Estimated by a model fitted to DFT

tetragonal HfO<sub>2</sub> (001) on an orthorhombic GeS (100) substrate was studied in ML-predicted r2SCAN+rVV10, where its work of separation (WoS) equals 0.37 J m⁻². Amm2 BaTiO3(100) on Pm-3m Mg3NF3(100) was studied in ML-predicted r2SCAN+rVV10, where its work of separation (WoS) equals 3.04 J m⁻².